1. Al₁₂Fe₃Co₄SnTe in P2/m, no. 10: ML-r2SCAN density of states at the Fermi energy 0.23 per eV per atom
2. Y₄ScIr₅ in P4/mmm, no. 123: ML-r2SCAN density of states at the Fermi energy 0.31 per eV per atom
3. Nb₃Al₂C in P4₁32, no. 213: ML-r2SCAN density of states at the Fermi energy 0.30 per eV per atom
4. NpCo2 in Fd-3m: ML-r2SCAN density of states at the Fermi energy 1.1 per eV per atom
5. SrGa₁₁Ag in C2/m, no. 12: ML-r2SCAN density of states at the Fermi energy 0.34 per eV per atom
6. cobalt monohydride (CoH) in P6₃/mmc, no. 194: ML-r2SCAN density of states at the Fermi energy 0.49 per eV per atom
7. SrCa₂Pd₃Ni₆ in R3̄m, no. 166: ML-r2SCAN density of states at the Fermi energy 0.57 per eV per atom
8. Sc₃Cu₂Al in P4/mmm, no. 123: ML-r2SCAN density of states at the Fermi energy 0.63 per eV per atom
9. Al₃Zn₄GaBi₈ in P2₁, no. 4: ML-r2SCAN density of states at the Fermi energy 0.19 per eV per atom
10. CoPt₂Al₂ in I4/mmm, no. 139: ML-r2SCAN density of states at the Fermi energy 0.28 per eV per atom
11. Al₅Ag₂Cd in P6₃/mcm, no. 193: ML-r2SCAN density of states at the Fermi energy 0.32 per eV per atom
12. CoZr₆N₄ in Cmcm, no. 63: ML-r2SCAN density of states at the Fermi energy 0.37 per eV per atom